Sr3Ga3Ge2TaO14 [P321], at 300 K by ML-DFT (r2SCAN) -> lattice thermal conductivity without isotope scattering 1.78 W/(m·K)
CdMg2TeS2 [Cmc2_1], at 300 K by ML-r²SCAN+rVV10 -> lattice thermal conductivity without isotope scattering 5.2 W/(m·K)
boron phosphide (BP) [P6_3mc], at 300 K by ML-DFT (r2SCAN) -> lattice thermal conductivity without isotope scattering 323 W/(m·K)
CaMg2Te3 [I-4m2], temperature: 300 by ML-DFT (r2SCAN) -> isotropic average of the lattice thermal conductivity tensor at 300 K without isotopic disorder (phonon Boltzmann equation, r2SCAN meta-GGA) 4.1 W/(m·K)
RaSi6C8 [Imm2] by ML-DFT (r2SCAN) -> isotropic average of the lattice thermal conductivity tensor at 300 K without isotopic disorder (phonon Boltzmann equation, r2SCAN meta-GGA) 40 W/(m·K)
KTlO2 [Pmmn], at 300 K by ML-r²SCAN+U -> lattice thermal conductivity without isotope scattering 3.8 W/(m·K)
SrZn3O4 [Pmmn] by ML-DFT (r2SCAN) -> isotropic average of the lattice thermal conductivity tensor at 300 K without isotopic disorder (phonon Boltzmann equation, r2SCAN meta-GGA) 5.8 W/(m·K)
GaHo3S6 [Cmc2_1] by ML-DFT (r2SCAN) -> isotropic average of the lattice thermal conductivity tensor at 300 K without isotopic disorder (phonon Boltzmann equation, r2SCAN meta-GGA) 3.4 W/(m·K)
Tb2La3K5S10 [P1] by ML-DFT (r2SCAN) -> isotropic average of the lattice thermal conductivity tensor at 300 K without isotopic disorder (phonon Boltzmann equation, r2SCAN meta-GGA) 2.02 W/(m·K)
Ag2MgSnSe4 [Amm2], at 300 K by ML-r²SCAN+rVV10 -> lattice thermal conductivity without isotope scattering 0.50 W/(m·K)
Zn4MgSe5 [Cm], at 300 K by ML-r²SCAN+rVV10 -> lattice thermal conductivity without isotope scattering 12.8 W/(m·K)
Pu3AgRb4O12 [I4/m], at 300 K by ML-r²SCAN+U -> lattice thermal conductivity without isotope scattering 1.80 W/(m·K)
ScTlS2 [R-3m], at 300 K by ML-r²SCAN+rVV10 -> lattice thermal conductivity without isotope scattering 2.29 W/(m·K)
Cd2ZnMn2MgSb4 [C2], at 300 K by ML-r²SCAN+rVV10 -> lattice thermal conductivity without isotope scattering 1.39 W/(m·K)
AlCa3Sb3 [Pnma], at 300 K by ML-DFT (r2SCAN) -> lattice thermal conductivity without isotope scattering 1.71 W/(m·K)
K2As2Se3S [Fmm2], at 300 K by ML-DFT (r2SCAN) -> lattice thermal conductivity without isotope scattering 0.42 W/(m·K)